Machine-learning estimates, not calculations

{"formula": "monoclinic HfO2", "case": "Al_Hf-O_i complex", "xc": "surrogate HSE06", "binding energy (positive if they attract) (Fermi level at the host's own trapped hole's level) [eV]": 0.87}
{"formula": "4H-SiC", "case": "nearest-neighbour pair of substitutional Au on the C site and a single Al atom replacing Si", "xc": "surrogate HSE06", "binding energy (positive if they attract) (Al_Si(-1) + Au_C(+1) → Al_Si–Au_C(0)) [eV]": 1.16}